Estimates for ideal, clean interfaces

We ran estimated r2SCAN+rVV10 on IrGe(001) on a ThRh₃(100) substrate and found that its work of separation is 3.8 J/m².
When the TaB(111)–Re(0001) interface is calculated with estimated r2SCAN+rVV10 (remark: this method has passed no lab check, and failed one on pairs that react), the work of separation is 5.12 J/m².
We ran estimated r2SCAN+rVV10 on Im-3m Na(110) on Pnma BaI2(101) (remark: this method failed a lab check: work of separation) and found that its work of separation is 0.31 J/m².
We ran estimated r2SCAN+rVV10 on PtGe₂(101) on a Co₂Al₉(001) substrate and found that its work of separation is 2.93 J/m².
We ran estimated r2SCAN+rVV10 on K(111) on a Sb₂Te₂Se(0001) substrate (remark: this method failed a lab check: work of separation) and found that its work of separation is 0.79 J/m².
We ran estimated r2SCAN+rVV10 on Pd₂B(010) on a Cu₃AsS₄(010) substrate (remark: this method failed a lab check: work of separation) and found that its work of separation is 1.37 J/m².
When ScAl₃(110) on a TaSe₃(10-2) substrate is calculated with estimated r2SCAN+rVV10, the work of separation is 1.52 J/m².
When SrZrN₂(10-14) on a RbTmS₂(10-14) substrate is calculated with estimated r2SCAN+rVV10, the work of separation is 0.88 J/m².
We ran estimated r2SCAN+rVV10 on Nb₂GaC(0001) on a Zr₃Si(110) substrate and found that its work of separation is 4.22 J/m².
When the Na₂O(111)–Au(001) interface is calculated with estimated r2SCAN+rVV10 (remark: this method failed a lab check: a work of adhesion's change between two substrates), the work of separation is 0.74 J/m².
When the CaCO₃(10−14)–Au(001) interface is calculated with estimated r2SCAN+rVV10 (remark: this method failed a lab check: a work of adhesion's change between two substrates), the work of separation is 0.57 J/m².
We ran estimated r2SCAN+rVV10 on Be(0001) on a VB(111) substrate and found that its work of separation is 3.88 J/m².